# Surrogate-model predictions for known or invented materials (not simulated directly)

When a-Ni60Y40 is calculated with ML-DFT-r2SCAN (remark: a learned potential made the glass; the modulus is about 15% above a fully relaxed glass's), the E is 62 GPa. When amorphous Al64Li27Si9 oxide is calculated with ML-r2SCAN+rVV10 (remark: a learned potential made the glass), the E is 117 GPa. We ran ML-r2SCAN+rVV10 on melt-quenched amorphous N51Ba39Ga10 (2.648 g/cc) (remark: a learned potential made the glass) and found that its E is 62 GPa. When melt-quenched amorphous Al2O3-La2O3-HfO2 (molar ratio 53.6:28.2:18.2) is calculated with ML-r2SCAN+rVV10 (remark: a learned potential made the glass), the E is 109 GPa. When amorphous Hf96La4 oxide is calculated with ML-r2SCAN+rVV10 (remark: a learned potential made the glass), the E is 147 GPa. We ran ML-DFT-r2SCAN on amorphous Zr55Ni24P16B5 (remark: a learned potential made the glass; the modulus is about 15% above a fully relaxed glass's) and found that its E is 111 GPa. When amorphous Ge62N13Ta8W17 is calculated with ML-DFT-r2SCAN (remark: a learned potential made the glass; the modulus is about 15% above a fully relaxed glass's), the E is 99 GPa. When melt-quenched amorphous SiO2-MgO-ZrO2 (molar ratio 54:35:11) is calculated with ML-r2SCAN+rVV10 (remark: a learned potential made the glass), the E is 92 GPa. When melt-quenched amorphous Nb2O5-doped SiO2 (8.7 mol% Nb2O5) is calculated with ML-r2SCAN+rVV10 (remark: a learned potential made the glass), the E is 61 GPa. We ran ML-r2SCAN+rVV10 on amorphous Ge40Al33Sn14La13 oxide (remark: a learned potential made the glass) and found that its E is 98 GPa. We ran ML-r2SCAN+rVV10 on melt-quenched amorphous Ag53S30P17 (remark: a learned potential made the glass) and found that its E is 42.0 GPa. When amorphous Ca65Hf21La14 oxynitride with 51% N is calculated with ML-r2SCAN+rVV10 (remark: a learned potential made the glass), the E is 74 GPa. When melt-quenched amorphous Al2O3-La2O3-TiO2 (molar ratio 59.8:18.7:21.4) is calculated with ML-r2SCAN+rVV10 (remark: a learned potential made the glass), the E is 119 GPa. We ran ML-r2SCAN+rVV10 on amorphous Si52N21C27 at 2.590 g/cm³ (remark: a learned potential made the glass) and found that its E is 211 GPa. We ran ML-DFT-r2SCAN on a-Fe56Nb28B16 (remark: a learned potential made the glass; the modulus is about 15% above a fully relaxed glass's) and found that its E is 155 GPa. We ran ML-r2SCAN+rVV10 on melt-quenched amorphous TiO2-GeO2-SiO2 (31 mol% GeO2 and 23 mol% SiO2, balance TiO2) (remark: a learned potential made the glass) and found that its E is 70 GPa.